Predictions of a model fitted to DFT for known or invented materials (not calculations).

## non-crystalline Bi<sub>0.6</sub>Sc<sub>0.11</sub>Si<sub>0.13</sub>Se<sub>0.16</sub>
ML-r²SCAN with HSE06's shift results
remark: a learned potential made the glass; this method failed a lab check
predicted Tauc optical gap: 0.81 eV